Surrogate-model predictions

We ran ML-HSE06 on the Cd_C-In_C complex in 4H-SiC (remark: shallow levels aren't counted) and found that its 0/-1 level below the conduction band minimum is 1.51 eV. When Ge on Si's site next to Pt on Si's site in Si-I is calculated with surrogate HSE06 (remark: shallow levels aren't counted), the position of the +2/+1 level above the VBM is 0.01 eV. When B on Ga's site next to Ca on Ga's site in beta-Ga2O3 [C2/m] is calculated with ML-predicted HSE06 (remark: shallow levels aren't counted), the thermodynamic +1/0 level above the valence band is 0.66 eV. We ran estimated HSE06 on Ca on Al's site next to interstitial Be in θ-Al2O3 [C2/m] (remark: shallow levels aren't counted) and found that its +1/-1 level relative to the VBM is 5.51 eV. When the F-on-O substitution immediately neighbouring an extra F atom between lattice sites in HfZrO4 [Pc] (an ordered alloy) is calculated with ML-estimated HSE06 (remark: shallow levels aren't counted), the +2/+1 ionization level above the VBM is 0.55 eV. When a nearest-neighbor pair of an extra, interstitial Cu atom and interstitial Cu in monoclinic HfO2 is calculated with ML-HSE06, the fixed-charge binding energy (q = 0) is 1.02 eV. We ran ML-predicted HSE06 on the nearest-neighbour configuration of Al at a site normally held by Zr and an empty Zr lattice site in monoclinic ZrO2 (remark: shallow levels aren't counted) and found that its ε(0/-1) − E_V is 1.21 eV. We ran ML-predicted HSE06 on the first-neighbour pair formed by S at a site normally held by O and an interstitial N atom in α-quartz SiO2 (remark: shallow levels aren't counted) and found that its thermodynamic charge transition level (+3/+2) from the valence band is 0.1 eV. We ran ML-predicted HSE06 on Ti on Ga's site next to W on Ga's site in wurtzite GaN and found that its association energy for Ti_Ga(+1) + W_Ga(+1) → Ti_Ga–W_Ga(+2) is -0.28 eV. When B migration by the interstitial mechanism in C [Fd-3m] (diamond-cubic, charge -2) is calculated with ML-estimated r2SCAN, the migration energy is 2.92 eV. When the nearest-neighbour configuration of In on the Si sublattice and one P atom in place of a host Si atom in β-Si3N4 [P63/m] is calculated with surrogate HSE06, the neutral-state association energy is 5.09 eV. When As(Te) diffusing via V(Te) [+1] in zinc-blende ZnTe is calculated with surrogate r2SCAN, the long-range migration barrier is 1.55 eV. When magnesium hopping via vacancies in Ge [Fd-3m] (diamond-cubic, on Ge's site, paired with a vacancy of Ge, charge -1) is calculated with estimated r2SCAN, the migration enthalpy is 1.17 eV. We ran ML-HSE06 on Si on the O sublattice and one Nb atom in place of a host In atom side by side in bixbyite In2O3 (remark: shallow levels aren't counted) and found that its energy of the +6/+4 transition above the valence band top is 1.28 eV. When O on the Ga sublattice paired with Ti substituting for Zn at nearest-neighbour distance in InGaZnO4 [P2/m] (an ordered alloy) is calculated with ML-predicted HSE06 (remark: shallow levels aren't counted), the transition level for +2/+1 relative to the VBM is 1.68 eV. When the Ga_B-In_B pair in bulk hexagonal BN is calculated with ML-HSE06, the binding energy (positive if they attract) (between neutral defects) is -0.12 eV. We ran ML-estimated HSE06 on C on W's site next to Ti on W's site in 2H-WSe2 and found that its binding energy at E_F = mid-gap is 0.25 eV. When interstitial Hf, q = +1 in CdTe [F-43m] (zinc-blende) is calculated with ML-r2SCAN, the migration barrier is 1.25 eV.